Surrogate-model predictions for possibly hypothetical materials.

Within ML-r2SCAN+rVV10, the neutral O vacancy (VO) in As2O4Pd (space group R-3m, rhombohedral) (μ_O at the O-rich limit) is found to have a formation enthalpy of 2.85 eV. The neutral Hg vacancy (VHg) in ordered HgSe0.75Te0.25 (space group Pmn2_1, orthorhombic) (μ_Hg at the Hg-rich limit) was studied in ML-r2SCAN+rVV10, where its formation enthalpy equals 1.39 eV. The neutral N vacancy (VN) in Hf4N5Rb (space group P6_3mc, hexagonal) (μ_N at the N-rich limit) was studied in ML-r2SCAN, where its formation enthalpy equals 3.93 eV. The neutral Nb vacancy (VNb) in Co2Nb2Ni (space group Pnma, orthorhombic) (μ_Nb at the Nb-rich limit) was studied in ML-r2SCAN, where its formation enthalpy equals 2.97 eV. The neutral Cl vacancy (VCl) in matlockite-type barium hydride chloride (μ_Cl at the Cl-rich limit) was studied in ML-r2SCAN+rVV10, where its formation enthalpy equals 4.67 eV. The neutral Pa vacancy (VPa) in AmO6Pa2 (space group P-3m1, trigonal) (μ_Pa at the Pa-rich limit) was studied in ML-r2SCAN, where its formation enthalpy equals 6.17 eV. Within ML-r2SCAN+rVV10, the neutral Se vacancy (VSe) in CuLa3Se7Sn (space group P6_3, hexagonal) (μ_Se at the Se-rich limit) is found to have a formation enthalpy of 1.72 eV. Within ML-r2SCAN, the neutral Cr vacancy (VCr) in AlCr3Mn2Se8 (space group R-3m, rhombohedral) (μ_Cr at the Cr-rich limit) is found to have a formation enthalpy of 3.96 eV. Within ML-r2SCAN, the neutral Mg vacancy (VMg) in GeMgRa (space group P4/nmm, tetragonal) (μ_Mg at the Mg-rich limit) is found to have a formation enthalpy of 1.78 eV. The neutral Ce vacancy (VCe) in Ce2CoSe4 (space group Pc, monoclinic) (μ_Ce at the Ce-rich limit) was studied in ML-r2SCAN, where its formation enthalpy equals 5.47 eV. A neutral O vacancy in AgCuIrO4 (space group Imma) (O-rich) was studied in ML-PBEsol, where its formation enthalpy equals 1.98 eV. Within ML-r2SCAN, the neutral Se vacancy (VSe) in Ag3AlGa2Se6 (space group I-4, tetragonal) (μ_Se at the Se-rich limit) is found to have a formation enthalpy of 2.44 eV. The neutral Zn vacancy (VZn) in La6PZn23 (space group Fm-3m, cubic) (μ_Zn at the Zn-rich limit) was studied in ML-r2SCAN, where its formation enthalpy equals 0.80 eV. The neutral O vacancy (VO) in Al8Cr3O15 (space group P2/m, monoclinic) (μ_O at the O-rich limit) was studied in ML-r2SCAN+U, where its formation enthalpy equals 6.05 eV. Within ML-r2SCAN, the neutral Ni vacancy (VNi) in IrMnNi6 (space group P-3m1, trigonal) (μ_Ni at the Ni-rich limit) is found to have a formation enthalpy of 1.46 eV. Within ML-r2SCAN, the neutral Se vacancy (VSe) in Ba2Se8Si3 (space group P2_1, monoclinic) (μ_Se at the Se-rich limit) is found to have a formation enthalpy of 1.71 eV.